Machine-learning estimates, not calculations

1. Nb5Te4(110) grown on ZnF2(110): estimated r²SCAN+rVV10 (remark: this method failed a lab check: work of separation) work of separation 0.68 J m⁻²
2. Hf5Te4(110) grown on Ir3Si(001): estimated r²SCAN+rVV10 work of separation 2.91 J m⁻²
3. LaRh(001) grown on InP(110): estimated r²SCAN+rVV10 (remark: this method failed a lab check: work of separation) work of separation 2.07 J m⁻²
4. Nb3B2(110) grown on TmIn3(110): estimated r²SCAN+rVV10 work of separation 3.26 J m⁻²
5. MoGe2(100) grown on MgSiAs2(110): estimated r²SCAN+rVV10 (remark: this method failed a lab check: work of separation) work of separation 1.48 J m⁻²
6. Fm-3m Co2MnSi(111) on P63mc InN(10-10): estimated r²SCAN+rVV10 (remark: this method failed a lab check: work of separation) work of separation 2.7 J m⁻²
7. Ce(001) on HfSi(210) (FeB structure): estimated r²SCAN+rVV10 (remark: this method has passed no lab check, and failed one on pairs that react) work of separation 2.46 J m⁻²
8. LuPd(111) grown on Sc3InN(111): estimated r²SCAN+rVV10 work of separation 2.71 J m⁻²
9. Rh(100) grown on MnPd(110): estimated r²SCAN+rVV10 work of separation 4.21 J m⁻²
10. Ta2Se3(10-1) grown on NaF(100): estimated r²SCAN+rVV10 (remark: this method failed a lab check: work of separation) work of separation 0.27 J m⁻²
11. Na2O(110)/Cu3Au(111) interface: estimated r²SCAN+rVV10 (remark: this method failed a lab check: a work of adhesion's change between two substrates) work of separation 1.1 J m⁻²
12. PdP2O6(010) grown on Cu2O(110): estimated r²SCAN+rVV10 work of separation 1.15 J m⁻²
13. Pt3Sn(111) on TaN-ended Ta2N(10−11) (ε-Fe2N structure): estimated r²SCAN+rVV10 (remark: this method has passed no lab check, and failed one on pairs that react) work of separation 3.1 J m⁻²
14. P6/mmm YCo5(11-21) on Pmmn TaNi3(010): estimated r²SCAN+rVV10 work of separation 4.77 J m⁻²
15. CaS(100) grown on ZnAl2Se4(001): estimated r²SCAN+rVV10 work of separation 0.77 J m⁻²
16. HfSi2(111)/Li(110) interface: estimated r²SCAN+rVV10 (remark: this method has passed no lab check, and failed one on pairs that react) work of separation 2.06 J m⁻²
17. Er(0001) grown on VIr3(111): estimated r²SCAN+rVV10 work of separation 4.44 J m⁻²
18. NaInS2(10-14) grown on Bi2Se3O10(100): estimated r²SCAN+rVV10 work of separation 0.38 J m⁻²
19. NbGe2(0001) grown on GaF3(0001): estimated r²SCAN+rVV10 (remark: this method failed a lab check: work of separation) work of separation 1.58 J m⁻²
20. ScAl3(111) grown on NiSb2(010): estimated r²SCAN+rVV10 work of separation 1.56 J m⁻²
21. Ir(111) on C-ended Ti3AlC(111) (antiperovskite structure): estimated r²SCAN+rVV10 (remark: this method has passed no lab check, and failed one on pairs that react) work of separation 5.13 J m⁻²
22. Nb3Au(111) grown on NiMnSb(111): estimated r²SCAN+rVV10 work of separation 3.75 J m⁻²
23. TbZn(100) grown on ZrSi2(021): estimated r²SCAN+rVV10 work of separation 2.87 J m⁻²
24. RuAl(110) on YVO4(100) (zircon structure): estimated r²SCAN+rVV10 (remark: this method failed a lab check: a work of adhesion's change between two substrates) work of separation 0.95 J m⁻²
25. ZrNi3(10-10) grown on RbSmS2(0001): estimated r²SCAN+rVV10 (remark: this method failed a lab check: work of separation) work of separation 0.42 J m⁻²
26. Mo3Ga(110) grown on LaOF(100): estimated r²SCAN+rVV10 (remark: this method failed a lab check: work of separation) work of separation 1.86 J m⁻²
27. Pnma ZrGe(110) on P63/mmc Ti2AlC(0001): estimated r²SCAN+rVV10 work of separation 3.27 J m⁻²
28. Au(111) grown on VB2(10-12): estimated r²SCAN+rVV10 work of separation 2.99 J m⁻²
29. Pm-3m NbO(100) on I4/mmm In(101): estimated r²SCAN+rVV10 work of separation 2.28 J m⁻²
30. Pb(111) grown on KTbS2(10-14): estimated r²SCAN+rVV10 (remark: this method failed a lab check: work of separation) work of separation 0.49 J m⁻²
31. Ir(111) grown on ZnAs(100): estimated r²SCAN+rVV10 (remark: this method failed a lab check: work of separation) work of separation 2.72 J m⁻²
32. ZrSi(010) grown on Mg(10-10): estimated r²SCAN+rVV10 work of separation 1.88 J m⁻²